Surrogate-model predictions

NdOBr(001) on an orthorhombic CsPbBr$_{3}$(010) substrate by estimated r2SCAN+rVV10 -> work of separation (WoS) 0.31 J m⁻²
Nb$_{4}$N$_{5}$(100) on a PbBrF(001) substrate by estimated r2SCAN+rVV10 (remark: this method failed a lab check: work of separation) -> work of separation (WoS) 0.71 J m⁻²
BaMoO$_{3}$(110) on a Ti(10$\bar{1}$1) substrate by estimated r2SCAN+rVV10 -> work of separation (WoS) 3.36 J m⁻²
Imma BaAg2(011) on I4/mmm Ca4As2O(001) by estimated r2SCAN+rVV10 (remark: this method failed a lab check: work of separation) -> work of separation (WoS) 0.78 J m⁻²
Rb$_{2}$PtS$_{2}$(011) on a RbNdO$_{2}$(0001) substrate by estimated r2SCAN+rVV10 -> work of separation (WoS) 0.62 J m⁻²
TiN(100) on a PtP$_{2}$(100) substrate by estimated r2SCAN+rVV10 (remark: this method failed a lab check: work of separation) -> work of separation (WoS) 2.25 J m⁻²
C2/m NbTe2(20-1) on Pnma BaBr2(100) by estimated r2SCAN+rVV10 (remark: this method failed a lab check: work of separation) -> work of separation (WoS) 0.25 J m⁻²
TiW(100) [bcc (100)] on a Na$_{4}$OI$_{2}$(001) substrate by estimated r2SCAN+rVV10 (remark: this method failed a lab check: work of separation) -> work of separation (WoS) 0.59 J m⁻²